an ML model of the study of adsorption in HSE06 (starting from r2SCAN's structures) predicts that the (111) surface plane of NaHf3N4 (sodium hafnium nitride) (Cmmm, #65) has a HSE06 ΔE_ads(H) of -0.28 eV.

an ML model of the study of adsorption in HSE06+D4 (starting from r2SCAN's structures) predicts that the (001) surface plane of platinum dibismuthide (PtBi2) (P2/m, #10) has a Cl adsorption energy (HSE06+D4) of -0.53 eV.

ML-BEEF-vdW, on RPBE's structures predicts that the (11-21) surface plane of ε-ditungsten carbide has a BEEF-vdW-computed energy of adsorption for CO of -2.01 eV.

ML-RPBE gives the (0001) surface plane of Ge2Ca4Co6I3 (P-6m2, #187) an E_ads(H) from RPBE of -0.09 eV.

ML-RPBE predicts that the (21-30) surface plane of TmAgP2Se6 (P-31c, #163) has an E_ads(O) from RPBE of 0.86 eV.

ML-RPBE gives the (10-11) surface of Hf6Sn2C5 (R-3m) an E_ads(O) from RPBE of -1.53 eV.

an ML model of the study of adsorption in HSE06 (starting from r2SCAN+rVV10's structures) predicts that the (310) surface plane of Zn3Be3Se4S2 (Cm, #8) has a HSE06 ΔE_ads(H) of 1.77 eV.

an ML model of the study of adsorption in HSE06+D4 (starting from r2SCAN's structures) gives the (011) surface plane of Nb3V13Se12S14 (Imm2, #44) a S adsorption energy (HSE06+D4) of -0.79 eV.

ML-RPBE predicts that the (121) surface plane of La3Pt4Sc4 intermetallic (Immm, #71) has an OH adsorption energy (RPBE) of -2.12 eV.

an ML model of the study of adsorption in HSE06 (starting from r2SCAN's structures) predicts that the (001) surface plane of Ta4VGeB2 (I4/mcm, #140) has a HSE06 ΔE_ads(N) of -3.34 eV.

ML-BEEF-vdW, on RPBE's structures gives the (0001) surface plane of Fe6IrGe (iron iridium germanide) (R-3m, #166) an O adsorption energy (BEEF-vdW) of -0.28 eV.